Machine-learning estimates, not calculations

4H-CSi (P63mc, #186), (Sc_Si + Be_C) complex by estimated HSE06 => complex binding energy ((Be_C–Sc_Si)^{2+} from Be_C^{+} + Sc_Si^{0} + h⁺, > 0 is attractive) 2.1 eV
polar orthorhombic HfO2, Pd_i migration, neutral by ML-r2SCAN => migration barrier 1.22 eV
Si, (Si_i + Ag_Si) complex by ML-estimated HSE06 (remark: shallow levels aren't counted) => (+/0) donor level above the valence band 0.67 eV